Estimates, from a fitted model

Columns: ML-estimated Debye characteristic temperature [K]; ML-estimated bulk modulus [GPa]; ML-estimated room-temperature thermal conductivity [W/(m K)]; ML-estimated mean atomic volume [Å³]
Te8Mo4Pd2, 165 45.9 1.88 24
Sr₂Na₂Ni(SeO)₂ (I4/mmm), 243 47.8 1.62 19.8
Ho(HS)₃, 285 37.5 1.63 15.3
Cs₅SnAs₃ (cesium tin arsenide), 115 15.5 0.53 41
ZrSnPt2, 189 167 9.5 17.8
BeP₂Sn, 441 80 19.3 19.7
YMg2B2Se2O4, 338 66 3.66 16.6
Y-In-Ni compound YInNi (Pnma), 263 86 13.4 20